Q: What does ML-r2SCAN with HSE06 band edges give for Ta on Zr's site in Sr6CaZr(BO3)6 (space group R-3) (remark: further charges may be stable)?
A: The (0/-1) defect level above the top of the valence band is 4.93 eV.

Task: estimate the ML-HSE06 hybrid DFT result for the V_{Ru} defect in In31RuP32 (space group #35) (remark: further charges may be stable).
Answer: (0/-1) defect level above the top of the valence band 0.82 eV

Q: What does ML-r2SCAN with HSE06 band edges give for the Cr_{In} defect in In7YO12 (space group #146) (remark: further charges may be stable)?
A: The (0/-1) defect level above the top of the valence band is 3.69 eV.

Q: What does ML-HSE06 hybrid DFT give for Cr on Si's site in BaSi2O5 (space group C2/c) (remark: further charges may be stable)?
A: The (0/-1) defect level above the top of the valence band is 4.28 eV.

Q: What does ML-DD-RSH-CAM give for As on Si's site in K2SiF6 (space group P-3m1) (remark: further charges may be stable)?
A: The (0/-1) defect level above the top of the valence band is 8.27 eV.

Q: What does ML-HSE06 hybrid DFT give for the N_{Ni} defect in Ni4P6ON12 (space group #217) (remark: further charges may be stable)?
A: The (0/-1) defect level above the top of the valence band is 1.81 eV.

Q: What does ML-r2SCAN with HSE06 band edges give for the C_{As} defect in Al2Ga2As2O9 (space group #55) (remark: further charges may be stable)?
A: The (0/-1) defect level above the top of the valence band is 2.27 eV.

Task: estimate the ML-DD-RSH-CAM result for the N_{Se} defect in CuLa3GeSe7 (space group #173) (remark: further charges may be stable).
Answer: (0/-1) defect level above the top of the valence band 0.75 eV

Q: What does ML-DD-RSH-CAM give for the Ca_{Se} defect in Pb4CaSe5 (space group #87) (remark: further charges may be stable)?
A: The (0/-1) defect level above the top of the valence band is 1.10 eV.

Task: estimate the ML-HSE06 hybrid DFT result for N on S's site in Ag2BeGeS4 (space group I-4) (remark: further charges may be stable).
Answer: (0/-1) defect level above the top of the valence band 0.51 eV

Task: estimate the ML-r2SCAN with HSE06 band edges result for the Li_{Ca} defect in CaGeO3 (space group #2) (remark: further charges may be stable).
Answer: (0/-1) defect level above the top of the valence band 1.66 eV

Q: What does ML-r2SCAN with HSE06 band edges give for the Al_{Ge} defect in ZnGeP2 (space group #122) (remark: further charges may be stable)?
A: The (0/-1) defect level above the top of the valence band is 0.04 eV.